Machine-learning estimates, not calculations

P213 RhSi (110)/Fm-3m NaI (100) interface / ML-r²SCAN+rVV10 (remark: this method failed a lab check: work of separation) / work of separation per unit area: 0.34 J/m2
P-3m1 TiSe2 (0001)/Fd-3m ZnCr2O4 (111) interface / ML-r²SCAN+rVV10 (remark: this method failed a lab check: work of separation) / work of separation per unit area: 0.38 J/m2
I4/m Ti5Te4 (110)/Im-3m Ta (110) interface / ML-r²SCAN+rVV10 / work of separation per unit area: 2.27 J/m2
P6/mmm MgB2 (10-10)/Pna21 MgSiN2 (010) interface / ML-r²SCAN+rVV10 (remark: this method failed a lab check: work of separation) / work of separation per unit area: 2.35 J/m2
Pm-3m YB6 (110)/P42/mnm SnO2 (100) interface / ML-r²SCAN+rVV10 (remark: this method failed a lab check: work of separation) / work of separation per unit area: 2.3 J/m2
P63/mmc NbSe2 (0001)/R-3m TlBiTe2 (0001) interface / ML-r²SCAN+rVV10 (remark: this method failed a lab check: work of separation) / work of separation per unit area: 0.39 J/m2
I4/mmm Dy2O2Te (101)/R-3m RbLaS2 (0001) interface / ML-r²SCAN+rVV10 / work of separation per unit area: 0.36 J/m2
I4/mcm W5Si3(110) on Fd-3m LaPt2(111) / ML-r²SCAN+rVV10 / work of separation per unit area: 3.05 J/m2
P63/mmc Ti3Al (0001)/R-3 In6WO12 (0001) interface / ML-r²SCAN+rVV10 (remark: this method failed a lab check: work of separation) / work of separation per unit area: 3.63 J/m2
P63/mmc InSe(0001) on F-43m GaP(110) / ML-r²SCAN+rVV10 / work of separation per unit area: 0.2 J/m2
P63/m Sr3GaN3(0001) on Fm-3m Cs2TeBr6(111) / ML-r²SCAN+rVV10 / work of separation per unit area: 0.57 J/m2
Pmmn RuB2(110) on P21/m HfTe3(001) / ML-r²SCAN+rVV10 / work of separation per unit area: 1.04 J/m2
I4/mmm Y2BiO2(001) on Aem2 Bi2TeO5(100) / ML-r²SCAN+rVV10 (remark: this method failed a lab check: work of separation) / work of separation per unit area: 2.58 J/m2
Im-3m Nb(110) on P4/mbm V3B2(100) / ML-r²SCAN+rVV10 / work of separation per unit area: 5.41 J/m2
Pm-3m PdCu3 (111)/Fm-3m PbSe (100) interface / ML-r²SCAN+rVV10 (remark: this method failed a lab check: work of separation) / work of separation per unit area: 1.44 J/m2
Fm-3m Ag (111)/P63/mmc Na3P (0001) interface / ML-r²SCAN+rVV10 (remark: this method failed a lab check: work of separation) / work of separation per unit area: 0.76 J/m2